Surrogate-model predictions

ML-r2SCAN+rVV10 gives a film of cubic FeNi$_3$(110) on face-centered cubic Pt(100) a W$_{sep}$ of 4.74 J/m^2.

ML-r2SCAN+rVV10 predicts that a film of tetragonal AgInS$_2$(110) on cubic AlAs(110) has a W$_{sep}$ of 1.61 J/m^2.

ML-r2SCAN+rVV10 gives a film of cubic TmAu(110) on triclinic HfZrO$_4$(101) [baddeleyite (-101)] (remark: this method failed a lab check: work of separation) a W$_{sep}$ of 2.16 J/m^2.

ML-r2SCAN+rVV10 gives a film of pyrochlore Bi$_2$Ir$_2$O$_7$(100) on body-centered cubic W(100) a W$_{sep}$ of 4.58 J/m^2.

ML-r2SCAN+rVV10 predicts that a film of cubic ScAl$_3$(100) on cubic Fe$_3$O$_4$(100) has a W$_{sep}$ of 2.9 J/m^2.

ML-r2SCAN+rVV10 gives a film of face-centered cubic Al(111) on tetragonal CrO$_2$(110) a W$_{sep}$ of 2.68 J/m^2.

ML-r2SCAN+rVV10 gives a film of CrB-type NiB(111) on β-BaCu$_4$S$_3$(010) (remark: this method failed a lab check: work of separation) a W$_{sep}$ of 0.64 J/m^2.

ML-r2SCAN+rVV10 predicts that a film of monoclinic Pt$_3$Si(11$\bar{1}$) on NaCl-type PaN(100) has a W$_{sep}$ of 3.48 J/m^2.

ML-r2SCAN+rVV10 predicts that a film of hexagonal MoP(0001) on cubic YSe(100) has a W$_{sep}$ of 2.63 J/m^2.

ML-r2SCAN+rVV10 gives a film of tetragonal V$_3$B$_2$(201) on L12 NbRh$_3$(100) a W$_{sep}$ of 5.1 J/m^2.

ML-r2SCAN+rVV10 gives a film of body-centered cubic Li(110) on hexagonal TaSi$_2$(0001) a W$_{sep}$ of 2.05 J/m^2.

ML-r2SCAN+rVV10 gives a film of cubic Mo$_3$Si(100) on hexagonal ZrB$_2$(10$\bar{1}$1) a W$_{sep}$ of 3.7 J/m^2.

ML-r2SCAN+rVV10 gives a film of tetragonal Pt$_2$Si(101) on tetragonal SrWO$_4$(112) (remark: this method failed a lab check: work of separation) a W$_{sep}$ of 0.67 J/m^2.

ML-r2SCAN+rVV10 gives the TiAl(101)/rock salt-structured VC(001) interface (remark: this method has passed no lab check, and failed one on pairs that react) a W$_{sep}$ of 3.21 J/m^2.

ML-r2SCAN+rVV10 predicts that a film of trigonal Sb$_2$Te(0001) on cubic Mg$_2$Si(111) (remark: this method failed a lab check: work of separation) has a W$_{sep}$ of 0.72 J/m^2.

ML-r2SCAN+rVV10 predicts that a film of rhombohedral Ti$_2$O$_3$(01$\bar{1}$2) on hexagonal YCu$_5$(10$\bar{1}$0) has a W$_{sep}$ of 2.05 J/m^2.